crystal & method & remark & estimated Tauc gap [eV] \\
\hline
a-Ga$_{0.43}$Hf$_{0.43}$Zr$_{0.14}$O$_{1.785}$ & ML-r2SCAN with HSE06's shift & a learned potential made the glass; this method failed a lab check & 5.04 \\
a-As$_{28}$Hf$_{36}$S$_{36}$ & ML-r2SCAN with HSE06's shift & a learned potential made the glass; this method failed a lab check & 2.31 \\
a-Hf$_{0.44}$Al$_{0.33}$Ti$_{0.12}$Ta$_{0.11}$O$_{1.89}$ & ML-r2SCAN with HSE06's shift & a learned potential made the glass; this method failed a lab check & 4.38 \\
a-Al$_{0.5}$Si$_{0.26}$Hf$_{0.17}$La$_{0.07}$O$_{1.715}$ & ML-r2SCAN with HSE06's shift & a learned potential made the glass; this method failed a lab check & 6.24 \\
a-As$_{16}$Ge$_{42}$Te$_{42}$ & ML-r2SCAN with HSE06's shift & a learned potential made the glass; this method failed a lab check & 0.41 \\
a-Zr$_{0.69}$Al$_{0.31}$O$_x$N$_y$ (N/(N+O) = 0.5) & ML-r2SCAN with HSE06's shift & a learned potential made the glass; this method failed a lab check & 3.21 \\
amorphous La39Si31Sr18Co12 oxide & ML-r2SCAN with HSE06's shift & a learned potential made the glass; this method failed a lab check & 4.78 \\
a-Si$_{0.87}$Mg$_{0.13}$O$_x$N$_y$ (N/(N+O) = 0.3) & ML-r2SCAN with HSE06's shift & a learned potential made the glass; this method failed a lab check & 5.53 \\
amorphous Ti61Zr24Bi15 oxide & ML-r2SCAN with HSE06's shift & a learned potential made the glass; this method failed a lab check & 3.89 \\
a-As$_{22}$S$_{18}$Se$_{28}$Si$_{32}$ & ML-r2SCAN with HSE06's shift & a learned potential made the glass; this method failed a lab check & 2.07 \\
a-Si$_{0.86}$Zn$_{0.08}$B$_{0.06}$O$_x$N$_y$ (N/(N+O) = 0.3) & ML-r2SCAN with HSE06's shift & a learned potential made the glass; this method failed a lab check & 5.08 \\
a-B$_{0.68}$La$_{0.32}$O$_{1.5}$ & ML-r2SCAN with HSE06's shift & a learned potential made the glass; this method failed a lab check & 6.53 \\